Estimated by a model fitted to DFT

Task: estimate the ML-estimated r2SCAN+rVV10 result for Im-3m Li(100) on Pn-3m SiC2N4(100) (remark: this method failed a lab check: work of separation).
Answer: interfacial work of separation 1.92 J m⁻²

Task: estimate the ML-estimated r2SCAN+rVV10 result for Pnma PtGe(011) on P-6m2 NbN(10-10).
Answer: interfacial work of separation 1.25 J m⁻²

Q: What does ML-estimated r2SCAN+rVV10 give for a LaCu₂(0001) (P6/mmm)/NbB₂(101̄1) (P6/mmm) stack?
A: The interfacial work of separation is 2.83 J m⁻².

Task: estimate the ML-estimated r2SCAN+rVV10 result for a Ta₅B₆(010) (Cmmm)/CdTe(100) (F4̄3m) stack (remark: this method failed a lab check: work of separation).
Answer: interfacial work of separation 1.75 J m⁻²

Task: estimate the ML-estimated r2SCAN+rVV10 result for Sb(0001) on Al-ended Ta2AlC(0001) (211 MAX structure) (remark: this method has passed no lab check, and failed one on pairs that react).
Answer: interfacial work of separation 1.09 J m⁻²

Task: estimate the ML-estimated r2SCAN+rVV10 result for a ZnSnP₂(110) (I4̄2d)/CaMg₂Bi₂(0001) (P3̄m1) stack.
Answer: interfacial work of separation 0.99 J m⁻²

Q: What does ML-estimated r2SCAN+rVV10 give for a TaRu(101) (P4/mmm)/CoSi(100) (P2₁3) stack?
A: The interfacial work of separation is 4.34 J m⁻².

Task: estimate the ML-estimated r2SCAN+rVV10 result for a TiSi(110) (Pnma)/ZrH₂(101) (I4/mmm) stack.
Answer: interfacial work of separation 2.21 J m⁻²

Task: estimate the ML-estimated r2SCAN+rVV10 result for a Nb₅Te₄(100) (I4/m)/NaLuS₂(0001) (R3̄m) stack (remark: this method failed a lab check: work of separation).
Answer: interfacial work of separation 0.19 J m⁻²

Q: What does ML-estimated r2SCAN+rVV10 give for a Th(100) (Fm3̄m)/LaCu₂(0001) (P6/mmm) stack?
A: The interfacial work of separation is 2.87 J m⁻².

Q: What does ML-estimated r2SCAN+rVV10 give for a V₂AlC(0001) (P6₃/mmc)/Cu₃VS₄(110) (P4̄3m) stack (remark: this method failed a lab check: work of separation)?
A: The interfacial work of separation is 2.83 J m⁻².

Q: What does ML-estimated r2SCAN+rVV10 give for Mg(0001) bonded to valentinite-type Sb₂O₃(100) (remark: this method failed a lab check: a work of adhesion's change between two substrates)?
A: The interfacial work of separation is 0.34 J m⁻².